Estimates, from a fitted model

# ML-estimated conductivity effective mass of electrons [m₀]; ML-estimated band gap [eV]; ML-estimated enthalpy of formation [eV per atom]; ML-estimated thermal conductivity [W/(m K)]; ML-estimated Debye temperature θ_D [K]
Sr4Ca5S9: 0.485, 4.3, -2.5, 6.9, 373
Pb0.82Sn0.18Se: 0.0475, 0.05, -0.48, 1.2, 176
Pb0.99Sn0.01O: 0.374, 2.2, -1.1, 2.5, 161
Cd1.45In1.1Sn0.1125Ge0.3375O4: 0.219, 3.1, -1.7, 3.2, 356
tin carbide (P63mc): 0.158, 1.6, 0.49, 150, 457
cadmium nitride: 0.0484, 0.41, 0.25, 6.5, 279
Ca2CdTe3: 0.440, 2.1, -1.3, 1.0, 192
AlInO5Pb2: 0.462, 3.0, -1.9, 2.0, 284